Output of a DFT surrogate for known or invented materials (not calculations)

ZnxCd1−xTe (x = 0.25)–CdTe heterointerface, strained to CdTe (001) by ML-HSE06 + SOC (remark: this method failed a lab check) -> conduction band lineup (CdTe measured from Zn0.25Cd0.75Te) -0.07 eV
barium metasilicate (BaSiO3) [P2_1/c], tellurium-on-oxygen substitution by ML-r2SCAN with HSE06 band edges (remark: further charges may be stable) -> donor level (+/0) above Ev 1.62 eV
AsFLa [Cmce] by ML-HSE -> estimated VBM–CBM gap 0.05 eV
F6NiZn2 [Cmc2_1], (131)-oriented surface by ML-r2SCAN+U -> surface energy per unit area 0.65 J m⁻²